Compound & Functional & Remark & WF_eff [eV] \\
\hline
Hf$_3$Mn/amorphous HfO$_2$ & ML-DFT (r2SCAN) & a learned potential made the glass; this method failed a lab check & 3.50 \\
largely disordered Ba3La on amorphous Al2O3 & ML-DFT (r2SCAN) & a learned potential made the glass; this method failed a lab check & 3.20 \\
Nb3Co on amorphous ZrO2 & ML-DFT (r2SCAN) & a learned potential made the glass; this method failed a lab check & 3.92 \\
ScW/amorphous ZrO$_2$ & ML-DFT (r2SCAN) & a learned potential made the glass; this method failed a lab check & 3.59 \\
crystalline Nb$_3$TaC$_4$/amorphous Al$_2$O$_3$ & ML-DFT (r2SCAN) & a learned potential made the glass; this method failed a lab check & 3.97 \\
InLa/amorphous SiO$_2$ & ML-DFT (r2SCAN) & a learned potential made the glass; this method failed a lab check & 3.17 \\
TiTa/amorphous Al$_2$O$_3$ & ML-DFT (r2SCAN) & a learned potential made the glass; this method failed a lab check & 3.75 \\
Ti$_3$Au/amorphous Al$_2$O$_3$ & ML-DFT (r2SCAN) & a learned potential made the glass; this method failed a lab check & 3.84 \\
Ru3Sb on amorphous ZrO2 with 7 O/nm² between them & ML-DFT (r2SCAN) & a learned potential made the glass; this method failed a lab check & 5.24 \\
AlZr on amorphous ZrO2 & ML-DFT (r2SCAN) & a learned potential made the glass; this method failed a lab check & 3.75 \\
CoTa on amorphous ZrO2 & ML-DFT (r2SCAN) & a learned potential made the glass; this method failed a lab check & 4.00 \\
Rh$_3$Os/amorphous Al$_2$O$_3$ & ML-DFT (r2SCAN) & a learned potential made the glass; this method failed a lab check & 4.75 \\
crystalline TiVN2 on amorphous ZrO2 & ML-DFT (r2SCAN) & a learned potential made the glass; this method failed a lab check & 3.76 \\
largely disordered Cr$_3$Hf/amorphous Al$_2$O$_3$ & ML-DFT (r2SCAN) & a learned potential made the glass; this method failed a lab check & 3.63 \\
SbZr/amorphous SiO$_2$ & ML-DFT (r2SCAN) & a learned potential made the glass; this method failed a lab check & 4.21 \\
CoNb/amorphous HfO$_2$ & ML-DFT (r2SCAN) & a learned potential made the glass; this method failed a lab check & 3.82 \\
crystalline Zr3MoTa4 on amorphous Al2O3 & ML-DFT (r2SCAN) & a learned potential made the glass; this method failed a lab check & 3.77 \\
crystalline Ti$_3$Mo/amorphous ZrO$_2$, interfacial oxygen 4.5 nm⁻² & ML-DFT (r2SCAN) & a learned potential made the glass; this method failed a lab check & 3.60 \\
crystalline Nb$_3$ScC$_4$/amorphous ZrO$_2$, interfacial oxygen 7 nm⁻² & ML-DFT (r2SCAN) & a learned potential made the glass; this method failed a lab check & 3.79 \\
Re3La on amorphous Al2O3 with 7 O/nm² between them & ML-DFT (r2SCAN) & a learned potential made the glass; this method failed a lab check & 3.51 \\
crystalline Pd/amorphous HfSiO$_4$, interfacial oxygen 4.5 nm⁻² & ML-DFT (r2SCAN) & a learned potential made the glass; this method failed a lab check & 6.24 \\
Sn$_3$W/amorphous ZrO$_2$ & ML-DFT (r2SCAN) & a learned potential made the glass; this method failed a lab check & 4.28 \\
Mn$_3$Co/amorphous HfSiO$_4$ & ML-DFT (r2SCAN) & a learned potential made the glass; this method failed a lab check & 4.42 \\
Be/amorphous SiO$_2$ & ML-DFT (r2SCAN) & a learned potential made the glass; this method failed a lab check & 3.82 \\